Machine-learning estimates:

When Ac1 Rb1 Te4 Th2 (R-3m) is calculated with ML-r²SCAN, the rigidity modulus is 17.0 GPa.

When the fluorine vacancy (VF) in Ag1 Ba1 F1 Te1 (P4/nmm) is calculated with ML-HSE (remark: further charges may be stable), the transition level ε(0/-) measured from the VBM is 2.57 eV.

When a Mg(10-10) contact to ML GaS is calculated with ML-r2SCAN+rVV10, the energy per unit area to separate the interface into unrelaxed slabs is 0.28 J/m2.

When GeAsSbTe glass (atomic ratio Ge:As:Sb:Te = 47:15:9:29) is calculated with ML-r2SCAN+rVV10 (remark: a learned potential made the glass), the formation energy relative to the pure elements is 0.10 eV/atom.

We ran ML-r2SCAN+rVV10 on a Re(0001) contact to ML α-In2Se3 (tetrahedral In down) and found that its energy per unit area to separate the interface into unrelaxed slabs is 3.04 J/m2.

When CaAg on AlN(000-1) is calculated with ML-r²SCAN, the interfacial energy is 1.49 J/m2.

When the (112) In1 La2 Sc1 surface (I4/mmm) is calculated with ML-GGA-PBEsol, the surface energy σ is 0.92 J/m2.

When Ni(111) bonded to antifluorite-structured Na2O(110) is calculated with ML-r2SCAN+rVV10 (remark: this method failed a lab check), the ideal work of separation is 1.23 J/m2.

When Cu3 La2 Mg1 Zn4 (P-4m2) is calculated with ML-r²SCAN, the plasma frequency ωp is 4.55 eV.

When LaRhSe3 (Pnma) is calculated with ML-r²SCAN, the high-frequency dielectric constant ε∞ (r2SCAN) is 16.2.

We ran ML-r²SCAN on the (110) surface of Sr2CoCaN (P4/mmm) and found that its surface energy σ is 0.66 J/m2.

We ran ML-r2SCAN+rVV10 on ZrGe(110) (Pnma) deposited on InSiTe3(0001) (P-31m) (remark: this method failed a lab check) and found that its ideal work of separation is 0.94 J/m2.